According to ML-r2SCAN+D3, amorphous As31Sb8Se61 (remark: a learned potential made the glass) has a formation energy E_f of 0.0 eV/atom.